Estimated by a model fitted to DFT

Pd(100)/RuAl(111) by estimated r2SCAN+rVV10 -> interface separation energy 4.44 J m-2
Ir(001) on MgSiN2(100) (β-NaFeO2 structure) by estimated r2SCAN+rVV10 (remark: this method failed its lab check) -> work of interfacial separation per unit area 2.88 J m-2
P4/mcc TaTe4(100) on Pm-3n V3Sb(110) by estimated r2SCAN+rVV10 -> interface separation energy 3.05 J m-2
ScAlN2(100) [wurtzite (11-20)]/TlAgTe(101) by estimated r2SCAN+rVV10 -> interface separation energy 0.85 J m-2
NiSi(011) covered by CuPd(110) by estimated r2SCAN+rVV10 (remark: this method has passed no lab check, and failed one on pairs that react) -> work of interfacial separation per unit area 3.56 J m-2
Mg2Sn(111)/SiC2N4(111) by estimated r2SCAN+rVV10 -> interface separation energy 1.06 J m-2
LiTl(110)/PdTe(10-10) by estimated r2SCAN+rVV10 -> interface separation energy 1.21 J m-2
Pb(111)/Fe3Al2Si4(001) by estimated r2SCAN+rVV10 -> interface separation energy 2.1 J m-2
WC(10-11)/HfTe5(010) by estimated r2SCAN+rVV10 -> interface separation energy 1.45 J m-2
Ta2O5(110) covered by Mg(0001) by estimated r2SCAN+rVV10 (remark: this method failed a lab check: a work of adhesion's change between two substrates) -> work of interfacial separation per unit area 1.19 J m-2
AlP(110)/NdAlO3(10-14) by estimated r2SCAN+rVV10 -> interface separation energy 1.38 J m-2
TiGe2(111)/Li(100) by estimated r2SCAN+rVV10 -> interface separation energy 1.85 J m-2
R-3m HgIn(10-14) on Cmcm TiSi2(010) by estimated r2SCAN+rVV10 -> interface separation energy 1.97 J m-2
P63/mmc RhTe(10-11) on P63mc CdSe(11-20) by estimated r2SCAN+rVV10 (remark: this method failed a lab check: work of separation) -> interface separation energy 0.88 J m-2
I4/mmm HfH2(112) on Pnma LaScO3(001) by estimated r2SCAN+rVV10 (remark: this method failed a lab check: work of separation) -> interface separation energy 2.35 J m-2
Hf(10-10)/Mg(10-10) by estimated r2SCAN+rVV10 -> interface separation energy 2.74 J m-2
ScAs(100)/MoO3(100) by estimated r2SCAN+rVV10 (remark: this method failed a lab check: work of separation) -> interface separation energy 1.33 J m-2
TmTl(100)/ZnTe(100) by estimated r2SCAN+rVV10 (remark: this method failed a lab check: work of separation) -> interface separation energy 2.01 J m-2
MgO(001) covered by Ir(111) by estimated r2SCAN+rVV10 (remark: this method failed a lab check: a work of adhesion's change between two substrates) -> work of interfacial separation per unit area 1 J m-2
Pd4Se(100)/CaTiO3(001) by estimated r2SCAN+rVV10 (remark: this method failed a lab check: work of separation) -> interface separation energy 1.24 J m-2
R-3m SrCN2(01-12) on Pnma CaZrO3(010) by estimated r2SCAN+rVV10 -> interface separation energy 1.24 J m-2
TiAl3(101)/TmMg(110) by estimated r2SCAN+rVV10 -> interface separation energy 2.59 J m-2
TaN(10-10) [P-6m2]/AgBr(100) by estimated r2SCAN+rVV10 (remark: this method failed a lab check: work of separation) -> interface separation energy 0.64 J m-2
R-3m Y2C(0001) on Fm-3m ZrN(100) by estimated r2SCAN+rVV10 -> interface separation energy 1.87 J m-2